Estimates, from a fitted model

For each compound: ML-estimated static dielectric constant; ML-estimated compression modulus [GPa]; ML-estimated band gap [eV]
Ba2MnIrO6, 22.5 130 0.42
Ca4La3ErO10, 23.9 110 5.36
La3Sc2Ga3O12, 17.4 140 4.72
Ba1.95Mn0.05DyNbCe0.018O6.04, 40.0 150 2.79
Mn2Sr3Sb4O15, 13.0 130 2.58
BaPr3Br10Cl, 10.4 28 4.91
Sr4PrRh3O10, 16.0 130 1.61
MgGeNb2O8, 17.4 180 4.29
LiP0.05As0.95F6, 5.1 16 7.52
K2Sm4Li2Ta2O13, 21.1 100 4.74
FeO6PTa, 13.4 120 2.55
K4NiMoO6, 7.7 40 2.50
YbScO3, 23.1 180 4.30
O8S2TbV, 9.0 54 2.74
NiW0.8Mo0.2O4, 14.2 170 2.51
Ba5Nb2CdRu2O15, 34.0 140 1.51
Ag0.5Na0.5Br (Fm-3m), 9.6 28 3.60
K3As2F13, 5.4 14 7.12
LiCa2Nb3O10, 35.8 110 3.77
Tm2Pb2O7, 25.8 170 2.83
ErBiTe2SO12, 15.9 67 3.31
CuMgAs2O7, 7.7 71 3.23
RbSb2Br7, 16.7 12 2.79
Ba3NdRhSe6, 16.1 49 1.23
Ag1.84Li0.16CrO4 (Pnma), 9.9 52 1.73
AgBr0.06Cl0.94 (Fm-3m), 10.8 43 3.12
Na2ZrO3, 14.3 80 5.58
K2NaInMo3S12, 9.5 18 2.00
LiScP2H2S8 (Cc), 8.4 22 2.63
LaInSe2O, 23.0 65 1.67
CaTi0.7Sn0.3O3, 86 160 3.40
Be2W3O8, 12.0 210 1.53